Approximate values: calculated results with some random noise added.

For the complex formed by Y at the Zr position and F at the O position in zircon-type ZrSiO$_4$, the approximate r²SCAN lowest energy found at a separation of 4.37 Å relative to the nearest-neighbor pair (charge state 0) is 0.4 eV.
Turning to the complex formed by Zr at the Hf position and C at the O position in monoclinic hafnium oxide (#14), the approximate r²SCAN lowest energy found at a separation of 4.02 Å relative to the nearest-neighbor pair (charge state -2) amounts to about 0.18 eV.
Result for the complex formed by F at the O position and Ca at the Al position in sapphire (alumina), approximate r²SCAN level, lowest energy found at a separation of 4.33 Å relative to the nearest-neighbor pair (charge state 0): about 0.6 eV.
What does approximate r²SCAN give for the lowest energy found at a separation of 3.85 Å relative to the nearest-neighbor pair (charge state 0) of the complex formed by P at a substitutional site and Ga at a substitutional site in c-silicon? about 0.41 eV.
Based on approximate r²SCAN, the lowest energy found at a separation of 3.55 Å relative to the nearest-neighbor pair (charge state +2) for the complex formed by Si at the Ga position and Cl at the O position in monoclinic gallium oxide is estimated at about -0.6 eV.
Applied to the complex formed by Ca at the Hf position and Ba at the Hf position in baddeleyite-type hafnium oxide, approximate r²SCAN gives the lowest energy found at a separation of 4.54 Å relative to the nearest-neighbor pair (charge state -4) as about -0.21 eV.
With the approximate r²SCAN functional, the lowest energy found at a separation of 3.8 Å relative to the nearest-neighbor pair (charge state +2) for the complex formed by F at the O position and F at the O position in bromellite (beryllium oxide) works out to -0.03 eV.
Property: lowest energy found at a separation of 3.89 Å relative to the nearest-neighbor pair (charge state -2); system: the complex formed by Mg at the Si position and C at the Si position in beta-silicon nitride; approximate r²SCAN value: about 0.59 eV.
As for Al on Ti's site next to F on O's site in rutile TiO2 (P42/mnm) (remark: sensitive to the host's soft mode), the lowest energy found at a separation of 4.08 Å relative to the nearest-neighbor pair (charge state 0) with approximate r²SCAN comes out at 0.09 eV.
Turning to Ba on Hf's site next to a vacancy of O in monoclinic HfO2 (P21/c), the approximate r²SCAN lowest energy found at a separation of 4.52 Å relative to the nearest-neighbor pair (charge state 0) amounts to about 2.30 eV.
Density functional theory with approximate r²SCAN puts the lowest energy found at a separation of 3.08 Å relative to the nearest-neighbor pair (charge state -2) for C on N's site next to Ca on Al's site in wurtzite AlN (P63mc) at -0.90 eV.
Note that the approximate r²SCAN lowest energy found at a separation of 4.5 Å relative to the nearest-neighbor pair (charge state +3) for the complex formed by a vacant N site and P at the N position in hexagonal gallium nitride is about 0.37 eV.
The approximate r²SCAN result for the lowest energy found at a separation of 3.92 Å relative to the nearest-neighbor pair (charge state 0) of the complex formed by W at the Hf position and C at the O position in baddeleyite-type hafnium oxide (remark: C_O–W_Hf can rearrange into a lower defect) is 3.37 eV.
The approximate r²SCAN prediction for the lowest energy found at a separation of 4.56 Å relative to the nearest-neighbor pair (charge state -1) of the complex formed by Y at the Zr position and Hf at the Zr position in monoclinic zirconia is 0.09 eV.
